Surrogate-model predictions

A selenium–silicon defect pair (Se_{O}–Si_{Hf}) in monoclinic hafnium dioxide (#14) was studied in ML-predicted DFT-HSE06, where its E_bind for Se_{O}^2+ + Si_{Hf}^0 → (Se_{O}–Si_{Hf})^2+ (isolated defects minus complex) equals 2.13 eV.

A vacancy of O next to interstitial Mn in alpha-SnO (P4/nmm) was studied in ML-estimated DFT-HSE06, where its E_bind for V_{O}^0 + Mn_{i}^2+ → (V_{O}–Mn_{i})^2+ (isolated defects minus complex) equals 0.98 eV.

Within ML-estimated DFT-HSE06, As on O's site next to Sb on Ti's site in rutile TiO2 (P42/mnm) is found to have an E_bind for As_{O}^- + Sb_{Ti}^0 → (As_{O}–Sb_{Ti})^- (isolated defects minus complex) of 0.14 eV.

Within ML-estimated DFT-HSE06, an indium–cobalt defect pair (In_{Si}–Co_{i}) in 3C-carborundum is found to have an E_bind for In_{Si}^- + Co_{i}^2+ → (In_{Si}–Co_{i})^+ (isolated defects minus complex) of 1.24 eV.

A fluorine–copper defect pair (F_{Si}–Cu_{i}) in elemental silicon was studied in ML-DFT-HSE06, where its E_bind for neutral pair from neutral constituents (isolated defects minus complex) equals 1.74 eV.

Within surrogate DFT-HSE06, a boron–fluorine defect pair (B_{Ge}–F_{Ge}) in germanium (remark: shallow levels aren't counted) is found to have a transition level ε(0/-) measured down from the CBM of 0.08 eV.

Within estimated DFT-HSE06, W on C's site next to interstitial Fe in C (Fd-3m) is found to have an E_bind for neutral pair from neutral constituents (isolated defects minus complex) of 2.64 eV.

Within ML-estimated DFT-HSE06, carbon on the nitrogen site complexed with a vanadium interstitial defect in disilicon dinitride oxide (#36) (remark: shallow levels aren't counted) is found to have a transition level ε(2+/+) measured from the VBM of 1.94 eV.

Interstitial fluorine diffusion in tetragonal strontium titanium oxide (#140) (q = +1) was studied in ML-estimated DFT-HSE06, where its migration barrier equals 2.14 eV.

Within ML-estimated DFT-HSE06, a nitrogen–lithium defect pair (N_{O}–Li_{i}) in C-type yttrium(III) oxide is found to have an E_bind for neutral pair from neutral constituents (isolated defects minus complex) of 3.49 eV.

Within ML-predicted DFT-HSE06, a beryllium–fluorine defect pair (Be_{Hf}–F_{O}) in hafnium orthosilicate (#141) (remark: shallow levels aren't counted) is found to have a transition level ε(+/-) measured down from the CBM of 6.35 eV.

In on Cd's site next to Zn on Cd's site in zinc-blende CdTe (F-43m) was studied in ML-predicted DFT-HSE06, where its E_bind for Fermi energy at mid-gap (isolated defects minus complex) equals 0.06 eV.

Interstitial tellurium diffusion in β-gallia (#12) (q = 0) was studied in estimated DFT-r2SCAN, where its migration barrier equals 0.43 eV.

Within ML-DFT-r2SCAN, tantalum-vacancy-assisted migration of tantalum-site silicon in rock salt tantalum monocarbide (#225) is found to have a migration barrier of 4.65 eV.

Within ML-estimated DFT-HSE06, a barium–phosphorus defect pair (Ba_{Si}–P_{Si}) in zircon-type ZrSiO4 (remark: shallow levels aren't counted) is found to have a transition level ε(+/0) measured from the VBM of 1.96 eV.

Within ML-predicted DFT-HSE06, a phosphorus–silicon defect pair (P_{Zr}–Si_{Zr}) in baddeleyite (zirconium oxide) is found to have an E_bind for Fermi level at the host's own trapped hole's level (isolated defects minus complex) of 0.62 eV.

A boron–zinc defect pair (B_{Si}–Zn_{Si}) in quartz (silicon dioxide) (#154) was studied in ML-DFT-HSE06, where its E_bind for B_{Si}^- + Zn_{Si}^- → (B_{Si}–Zn_{Si})^2- (isolated defects minus complex) equals 0.17 eV.

Within estimated DFT-HSE06, an oxygen–vacancy defect pair (O_{F}–V_{Ca}) in cubic calcium difluoride is found to have an E_bind for O_{F}^- + V_{Ca}^2- → (O_{F}–V_{Ca})^3- (isolated defects minus complex) of -0.96 eV.

Sn on Ga's site next to interstitial N in wurtzite GaN (P63mc) was studied in ML-estimated DFT-HSE06, where its E_bind for Sn_{Ga}^+ + N_{i}^- → (Sn_{Ga}–N_{i})^0 (isolated defects minus complex) equals 0.68 eV.

Within ML-DFT-r2SCAN, interstitial chromium diffusion in gallium(III) arsenide (q = 0) is found to have a migration barrier of 0.89 eV.

A fluorine–phosphorus defect pair (F_{N}–P_{B}) in hexagonal boron nitride was studied in estimated DFT-HSE06 (remark: shallow levels aren't counted), where its transition level ε(0/-) measured from the VBM equals 4.51 eV.

Within ML-DFT-HSE06, an aluminum–iron defect pair (Al_{Mg}–Fe_{Mg}) in magnesia (remark: shallow levels aren't counted) is found to have a transition level ε(2+/+) measured from the VBM of 3.01 eV.

Within ML-estimated DFT-r2SCAN, interstitial chlorine diffusion in hexagonal lanthanum(III) oxide (#164) (q = +1) is found to have a migration barrier of 1.21 eV.

Within ML-estimated DFT-HSE06, Sc on Al's site next to interstitial Cu in α-Al2O3 (R-3c) (remark: shallow levels aren't counted) is found to have a transition level ε(3+/2+) measured from the VBM of 0.82 eV.

A copper–hydrogen defect pair (Cu_{Ga}–H_{i}) in gallium(III) antimonide was studied in ML-estimated DFT-HSE06, where its E_bind for Cu_{Ga}^2- + H_{i}^+ → (Cu_{Ga}–H_{i})^- (isolated defects minus complex) equals 0.97 eV.

Al on Zr's site next to a vacancy of Zr in HfZrO4 (Pc) (an ordered alloy) was studied in ML-predicted DFT-HSE06, where its E_bind for Al_{Zr}^- + V_{Zr}^4- → (Al_{Zr}–V_{Zr})^5- (isolated defects minus complex) equals 0.06 eV.

Nb on W's site next to Re on W's site in 2H-WSe2 (P63/mmc) was studied in ML-DFT-HSE06, where its E_bind for Fermi energy at mid-gap (isolated defects minus complex) equals 0.36 eV.

Within estimated DFT-HSE06, S on Ge's site next to interstitial Si in zinc-blende SiGe (F-43m) (an ordered alloy) is found to have an E_bind for Fermi energy at the valence band edge (isolated defects minus complex) of -0.05 eV.

I on As's site next to Si on Ga's site in CuAu-I ordered InGaAs2 (P-4m2) (an ordered alloy) was studied in ML-estimated DFT-HSE06, where its E_bind for neutral pair from neutral constituents (isolated defects minus complex) equals -0.43 eV.

Within surrogate DFT-HSE06, Pd migration by the interstitial mechanism in SnO2 (P42/mnm) (rutile, charge +3) is found to have a migration barrier of 0.88 eV.

A tin–vacancy defect pair (Sn_{Si}–V_{N}) in β-trisilicon tetranitride was studied in ML-predicted DFT-HSE06, where its E_bind for Sn_{Si}^2- + V_{N}^- → (Sn_{Si}–V_{N})^3- (isolated defects minus complex) equals 1.64 eV.

A gallium–copper defect pair (Ga_{In}–Cu_{i}) in indium(III) phosphide was studied in estimated DFT-HSE06, where its E_bind for neutral pair from neutral constituents (isolated defects minus complex) equals 0.08 eV.